Machine-learning estimates, not calculations

Task: estimate the surrogate r2SCAN+rVV10 result for an YH2(111)/Ti3Al(0001) stack.
Answer: work per unit area to separate the interface into two free surfaces 2.32 J m⁻²